Estimated by a model fitted to DFT

ML-predicted r2SCAN+rVV10 gives a Ta2N (0001)/Ti2GaN (0001) stack a separation work of 6.79 J/m2.
ML-predicted r2SCAN+rVV10 gives a TmAu (100)/Co2MnSi (111) stack a separation work of 3.94 J/m2.
ML-predicted r2SCAN+rVV10 predicts that Cmce BaSiN2(010) on P63/mmc LiO(11-20) has a separation work of 1.01 J/m2.
ML-predicted r2SCAN+rVV10 gives a LaCd (110)/Ti3InN (100) stack a separation work of 2.14 J/m2.
ML-predicted r2SCAN+rVV10 predicts that Fm-3m Rh(110) on Pbcn Mo2C(010) has a separation work of 4.95 J/m2.
ML-predicted r2SCAN+rVV10 predicts that a Pt2Ge (11-21)/NbGa3 (101) stack has a separation work of 3.05 J/m2.
ML-predicted r2SCAN+rVV10 predicts that Ag (001) on an Al-terminated AlB2 (0001) (aluminium diboride structure) substrate (remark: this method has passed no lab check, and failed one on pairs that react) has an ideal work of separation (W_sep) of 2.19 J/m2.
ML-predicted r2SCAN+rVV10 gives a Hf (10-10)/ZrH2 (101) stack a separation work of 2.76 J/m2.
ML-predicted r2SCAN+rVV10 gives an Ag (111)/YGe (111) stack a separation work of 1.68 J/m2.
ML-predicted r2SCAN+rVV10 gives an Ir3Ge7 (100)/TiAlN2 (001) [rock salt (100)] stack a separation work of 2.15 J/m2.
ML-predicted r2SCAN+rVV10 predicts that a Ni3P (100)/CaTe (100) stack (remark: this method failed a lab check: work of separation) has a separation work of 1.49 J/m2.
ML-predicted r2SCAN+rVV10 predicts that La (001) on a V2C (110) (ζ-Fe2N structure) substrate (remark: this method has passed no lab check, and failed one on pairs that react) has an ideal work of separation (W_sep) of 3.04 J/m2.